README: all listed values are machine-learned estimates of what the stated method would give and should not be cited as calculations or measurements. Some random noise has been added.

Result for Cu(111)/Cu2O(111) (cuprite structure) with O at a coverage of 2/3 ML between film and substrate (remark: not checked against measurements), surrogate r2SCAN level, relaxed separation work (lower of the values for leaving the impurity on the film or on the substrate): 1.55 J/m².
The short answer is that the surrogate r2SCAN relaxed interfacial work of separation for an interface holding Si at 5.1 atoms per nm² between Pd(001) and HfO2(111) (baddeleyite structure) (remark: not checked against measurements) is 0.5 J/m2.
Within surrogate r2SCAN, the relaxed work of adhesion for an overlayer of CuPd(110) on MgF2(101) (rutile structure) with F at 7.9 atoms per nm² at the buried interface (remark: not checked against measurements) comes to 0.6 J/m².
The value we adopt for the surrogate r2SCAN+rVV10 film-substrate work of separation (including relaxation, with the impurity remaining on the surface where it is more stable) of HfC(110) (rock salt structure) coated with In(101), with 6.1 C atoms per square nanometre at the boundary (remark: this method has passed no lab check, and failed one on pairs that react) is about 1.1 J/m2.
We report the surrogate r2SCAN relaxed interfacial work of separation for the Ag(111)-on-rock salt-type ZrN(001) interface carrying 13.4 F atoms per square nanometre (remark: not checked against measurements) as about 0.41 J/m2.
Note that the surrogate r2SCAN relaxed adhesion energy (work per area to split the interface, minimized over which surface keeps the impurity) for AgMg(110) in contact with CoSi2(111) (fluorite structure) across an interface containing C at 1/2 monolayer coverage (remark: not checked against measurements) is about 1.0 J/m2.
